ScIr/GaN (0001) stack by ML-r²SCAN -> interfacial energy σ 1.3 J/m²
Ir2Si/Ga2AsP (001) stack by ML-r²SCAN -> interfacial energy σ 0.9 J/m²
ErPt2/ZnO (000-1) stack by ML-r²SCAN -> interfacial energy σ -1.9 J/m²
LuSi/diamond (001) stack by ML-r²SCAN -> interfacial energy σ 3.8 J/m²
CaSi/4H-SiC (000-1) stack by ML-r²SCAN -> interfacial energy σ 1.8 J/m²
ErAu2/3C-SiC (001) stack by ML-r²SCAN -> interfacial energy σ 1.8 J/m²
MgY/GaP (110) stack by ML-r²SCAN -> interfacial energy σ -1.8 J/m²
VSi2/BP (001) stack by ML-r²SCAN -> interfacial energy σ 2.0 J/m²
RhO2/InP (001) stack by ML-r²SCAN -> interfacial energy σ -3.2 J/m²
VB on Cd2SeTe(110) by ML-r²SCAN -> interfacial energy σ 2.2 J/m²
LaB6/AlGaSb2 (001) stack by ML-r²SCAN -> interfacial energy σ 1.1 J/m²
HfC/4H-SiC (0001) stack by ML-r²SCAN -> interfacial energy σ 1.8 J/m²
Mg2Er/6H-SiC (0001) stack by ML-r²SCAN -> interfacial energy σ 0.9 J/m²
ZrNi3/β-Ga2O3 (001) stack by ML-r²SCAN -> interfacial energy σ -0.3 J/m²
VNi2 on Ge(111) by ML-r²SCAN -> interfacial energy σ 0.5 J/m²
Hf2Si on BP(110) by ML-r²SCAN -> interfacial energy σ 1.3 J/m²
Ta2B/BP (001) stack by ML-r²SCAN -> interfacial energy σ 1.8 J/m²
Zr3Ir/BAs (001) stack by ML-r²SCAN -> interfacial energy σ -0.1 J/m²
VNi3/diamond (001) stack by ML-r²SCAN -> interfacial energy σ 3.6 J/m²
Sc3In/BP (110) stack by ML-r²SCAN -> interfacial energy σ -0.7 J/m²
CaGe2/4H-SiC (000-1) stack by ML-r²SCAN -> interfacial energy σ 1.5 J/m²
Gd/GaP (110) stack by ML-r²SCAN -> interfacial energy σ -3.1 J/m²
CoIn2 on InGaP2(001) by ML-r²SCAN -> interfacial energy σ 0.5 J/m²
VNi2Ga on AlN(0001) by ML-r²SCAN -> interfacial energy σ 2.2 J/m²
V3Ge/c-BN (110) stack by ML-r²SCAN -> interfacial energy σ 3.4 J/m²
Ni3Sb/Ge (001) stack by ML-r²SCAN -> interfacial energy σ 0.5 J/m²
GdSi2/GaN (0001) stack by ML-r²SCAN -> interfacial energy σ 0.4 J/m²
RhSi/AlGaN2 (000-1) stack by ML-r²SCAN -> interfacial energy σ 1.7 J/m²
RhSi/3C-SiC (110) stack by ML-r²SCAN -> interfacial energy σ 2.2 J/m²
V5Si3 on InAlAs2(110) by ML-r²SCAN -> interfacial energy σ 1.6 J/m²
ErPt2 on H-terminated diamond(111) by ML-r²SCAN -> interfacial energy σ 0.3 J/m²
LaPd3/ZnSe (001) stack by ML-r²SCAN -> interfacial energy σ -0.3 J/m²